Surrogate-model predictions

surrogate r2SCAN+rVV10 gives a film of ZrTe(10-11) on CdZnTe2(112) [zincblende (110)] (remark: this method failed a lab check: work of separation) a work per unit area to separate the interface into two free surfaces of 1.32 J/m^2.
surrogate r2SCAN+rVV10 gives a film of SiO2(101) (P41212) on Si2N2O(010) a work per unit area to separate the interface into two free surfaces of 2.44 J/m^2.
surrogate r2SCAN+rVV10 gives a film of BaTe(100) on ZnO(10-10) a work per unit area to separate the interface into two free surfaces of 1.38 J/m^2.
surrogate r2SCAN+rVV10 predicts that a film of Cu3Au(100) on rhombohedral LaAlO3(11-20) (remark: this method failed a lab check: work of separation) has a work per unit area to separate the interface into two free surfaces of 1.25 J/m^2.
surrogate r2SCAN+rVV10 gives a film of ScAl3(100) on Ru2B3(10-12) a work per unit area to separate the interface into two free surfaces of 4.03 J/m^2.
surrogate r2SCAN+rVV10 predicts that a film of Cu3Au(100) on Ta3S2(010) has a work per unit area to separate the interface into two free surfaces of 1.22 J/m^2.
surrogate r2SCAN+rVV10 gives a film of RhTe(10-11) on HgF2(100) (remark: this method failed a lab check: work of separation) a work per unit area to separate the interface into two free surfaces of 1.22 J/m^2.
surrogate r2SCAN+rVV10 gives Pm-3m ZrIr3(100) on Fm-3m Yb(100) a work per unit area to separate the interface into two free surfaces of 3.44 J/m^2.
surrogate r2SCAN+rVV10 gives P63/mmc Zr(0001) on P63/mmc LaSeF(0001) (remark: this method failed a lab check: work of separation) a work per unit area to separate the interface into two free surfaces of 1.2 J/m^2.
surrogate r2SCAN+rVV10 gives a film of Mo2C(010) on Co2Si(101) a work per unit area to separate the interface into two free surfaces of 4.97 J/m^2.
surrogate r2SCAN+rVV10 predicts that a film of Zr3O(0001) on Rh2P(111) has a work per unit area to separate the interface into two free surfaces of 4.12 J/m^2.
surrogate r2SCAN+rVV10 gives Pm-3m YZn(100) on R-3c LaAlO3(0001) (remark: this method failed a lab check: work of separation) a work per unit area to separate the interface into two free surfaces of 1.42 J/m^2.